These calculated values have been blurred a little, so none is exact

At the approximate HSE06 level, a Ba–Y defect pair (Ba_Hf–Y_Hf) in monoclinic HfO2 [P21/c, No. 14] (remark: Ba_Hf–Y_Hf(-1) has rearranged away from the named sites; the host may rearrange around Ba_Hf–Y_Hf(-1)) shows a charge-state transition level (-/3-) referenced to the VBM of 2.11 eV.

According to approximate HSE06, P on Si's site next to a vacancy of Si in alpha-quartz SiO2 [P3221] (remark: P_Si–v_Si(-1) has rearranged away from the named sites; the host may rearrange around P_Si–v_Si(-1)) has a charge-state transition level (0/-) referenced to the VBM of 3.16 eV.

According to approximate HSE06, Al on Hf's site next to Ta on Hf's site in HfZrO4 [Pc] (an ordered alloy) has a charge-state transition level (-/2-) referenced to the VBM of 5.6 eV.

According to approximate HSE06, B on Si's site next to Cl on C's site in 4H-SiC [P63mc] has a charge-state transition level (+/0) referenced to the VBM of 2.73 eV.